Q: What does ML-r²SCAN give for Dy2OS2 (space group Pnma)?
A: The mean lattice thermal conductivity with one isotope of each element at 300 K by the Boltzmann equation in r2SCAN is 4 W/(m K).

Q: What does ML-r²SCAN give for RuRe on amorphous SiO2 (remark: a learned potential made the glass)?
A: The unrelaxed work of separation is 1.0 J/m².

Q: What does ML-r²SCAN give for a Ga3Co gate on a-ZrO2 (remark: a learned potential made the glass; this method failed a lab check)?
A: The effective work function is 3.9 eV.

Q: What does ML-r²SCAN give for amorphous SiO2/HfO2 with an oxide layer of Po (remark: a learned potential made the glass; this method failed a lab check; the HfO2 is largely crystalline)?
A: The threshold shift is -0.84 V.

Task: estimate the ML-HSE06 result for the point defect Ti(Sb) in NbLi7Sb2S6O4 (space group R3) (remark: further charges may be stable).
Answer: transition level above valence band (+1/0) 1.0 eV

Task: estimate the ML-r²SCAN+U result for VFr3OF5 (space group I4mm).
Answer: bulk modulus 29 GPa

Task: estimate the ML-r²SCAN+rVV10, quasi-harmonic to first order result for LaZn4Te5 (space group I4/mmm).
Answer: mean linear thermal expansion at 300 K by r2SCAN 14 10⁻⁶/K

Task: estimate the ML-r²SCAN result for Li3AsO4 (101) (space group I-42m).
Answer: ionization energy 6.2 eV

Task: estimate the ML-r²SCAN result for Tb2ZnSi2 (space group P4/mbm).
Answer: formation energy -0.8 eV per atom

Q: What does ML-r²SCAN+rVV10 with HSE06 band edges give for cubic CsF(100) deposited on hexagonal InGaO3(0001)?
A: The valence offset (film less substrate) is 0.1 eV.

Q: What does an ML model of a dielectric-dependent hybrid + spin-orbit coupling give for the junction between AgNbO3 and SrHfO3 on a (001) BiInO3 substrate (remark: this method failed a lab check)?
A: The electron barrier from the first layer into the second is 2.9 eV.

Task: estimate the ML-PBE0 result for YCa5LiBa2O9 (space group I-4m2) (remark: without LO-TO splitting).
Answer: highest zone-center phonon 544 cm⁻¹

Task: estimate the ML-r²SCAN result for PdNiCa3 (space group C2/m).
Answer: shear modulus 16 GPa

Q: What does ML-r²SCAN+rVV10 give for a Cu3Au(111) coating on tungsten carbide-structured MoC(10−10) (remark: this method failed a lab check)?
A: The work of separation is 3.3 J/m².

Q: What does ML-r²SCAN with HSE06's shift give for melt-quenched amorphous arsenic-tellurium-sulfur (32 at.% As, 55 at.% Te and 13 at.% S) (remark: a learned potential made the glass; this method failed a lab check)?
A: The estimated Tauc gap is 0.7 eV.

Task: estimate the ML-r²SCAN result for an amorphous SiO2/HfO2 gate stack with 75% La–25% Tc oxide dipole layer (remark: a learned potential made the glass; this method failed a lab check; the HfO2 is largely crystalline).
Answer: threshold shift -0.53 V

Task: estimate the ML-HSE06 result for TiAl2O6 (space group P42/mnm).
Answer: hole mass 1.5 m_e

Task: estimate the ML-HSE06 + spin-orbit coupling result for the junction between Al0.6875Ga0.3125As0.3125Sb0.6875 and In0.875Ga0.125As on a (001) InAs0.5625P0.4375 substrate (remark: this method failed a lab check).
Answer: hole barrier from the first layer into the second 0.2 eV

Task: estimate the ML-r²SCAN with HSE06's shift result for amorphous Hf48Si30Mg18Co4 oxide (remark: a learned potential made the glass; this method failed a lab check).
Answer: estimated Tauc gap 5.4 eV

Task: estimate the ML-r²SCAN result for an isolated Ti impurity in Au (space group Fm-3m).
Answer: heat of solution from its element -1.2 eV

Task: estimate the ML model of the study of a defect (r²SCAN, against HSE06's band edges) result for the point defect Ag(i) in AlLiSiC2 (space group P21/c) (remark: further charges may be stable).
Answer: defect's formation energy in mid-gap, under the growth that favours it 5.8 eV

Task: estimate the ML-r²SCAN+rVV10 result for the (010) surface of Mg3Sb2 (space group C2/m).
Answer: surface energy 0.6 J/m²

Task: estimate the ML-r²SCAN result for C7H11NO8Sr (001) (space group P-1) (from the bulk band edges).
Answer: ionization energy 6.4 eV

Task: estimate the ML-r²SCAN with hybrid band edges result for a-Sn0.9Ho0.1O1.95/GaN (remark: a learned potential made the glass; this method failed a lab check; 4f levels left out).
Answer: electron barrier -1.0 eV

Q: What does ML-r²SCAN with HSE06's shift give for amorphous B92Ta8 oxynitride with 80% N (remark: a learned potential made the glass; this method failed a lab check)?
A: The estimated Tauc gap is 3.8 eV.

Task: estimate the ML-r²SCAN+rVV10 result for monolayer MoSe2 on PtTe.
Answer: unrelaxed work of separation 0.3 J/m²

Q: What does ML-r²SCAN give for SrBa3Te4 (space group Fm-3m)?
A: The estimated band gap is 2.0 eV.

Task: estimate the ML-r²SCAN with HSE06 band edges result for YAg on ZnO(000-1) (remark: this method failed a lab check).
Answer: electron barrier -0.1 eV

Task: estimate the ML-DD-RSH-CAM result for Si on N's site in As3N5 (space group P-31m) (remark: further charges may be stable).
Answer: transition level above valence band (+1/0) 1.6 eV

Q: What does ML-r²SCAN+rVV10 give for SrV2O2F8 (space group Cccm)?
A: The shear modulus is 18 GPa.

Q: What does ML-r²SCAN+rVV10 with HSE06 band edges give for the orthorhombic NiGe(101)/cubic BaSnO3(110) contact, lattice match 2 (remark: this method failed a lab check)?
A: The electron barrier is -0.4 eV.

Q: What does ML-r²SCAN+U on a learned potential's paths give for O vacancy (V(O)) diffusion in cubic double perovskite MoMgSr2O6 (ion charge: -2, path: the easiest)?
A: The migration barrier is 0.9 eV.